Estimates, from a fitted model

For each compound: ML-estimated fundamental gap [eV]; ML-estimated highest phonon frequency [cm^-1]; ML-estimated thermal conductivity [W m⁻¹ K⁻¹]; ML-estimated melting point [kelvin]
KSb(MoO4)2 3.08 957 1.67 914
KPS2.85V0.15 1.87 637 1.14 820
MnGa2Pb0.95Ca0.05S5 2.37 399 1.12 1233
I0.8S0.2 1.62 350 0.85 387
PTeBr9 (Ima2, No. 46) 2.30 397 0.481 381
C9.97Ag0.03H7F2INO2 2.57 3436 1.79 494
LiErAg2GeSe5 1.68 324 0.51 1091
S5SnY2 1.49 359 1.50 1582
La3W4O16F 4.12 954 1.82 1593
Ca12MoN10 1.92 765 3.14 1620
Sb0.9Bi0.1OI 2.01 544 1.05 752
Cs2SeBr4Cl2 2.32 267 0.450 802
Sr3Zr2O7 5.14 720 2.60 2529
B3AlCuSe7 2.49 700 2.92 1116
Fe0.17Hf0.06Zr0.94Se2 0.40 260 1.68 1600
CaGeTa2O8 4.67 904 2.30 1805
Lu2CdO4 (Fd-3m, No. 227) 4.09 602 5.3 2249
As2NaScSe7 1.56 317 0.82 820
Al0.7Ga0.3Cl3 6.19 517 1.17 365
AgIn5O8 2.83 663 6.6 1822
Cs2Zn2.85Cd0.15S4 3.79 373 0.93 1350
Fe1.84Cr0.16S3 0.53 444 4.26 1277
YTaNO2 1.69 753 12.1 2441
CaCuSH 2.35 1235 2.51 1136
Y3.8Sc0.2Ge3O12 5.45 852 4.09 1997
CsTaO3 3.86 640 3.24 1673
KV0.99As0.01F6 3.43 742 1.45 500
Li0.9InAg0.1S2 2.77 388 2.45 1248
TiSnP2O9 3.48 1213 3.75 1252
As2Se2.3S0.7 1.94 324 1.23 603
Ag2Ga2SiS6 3.07 542 0.63 1139
Se0.25S0.75 2.26 447 2.02 391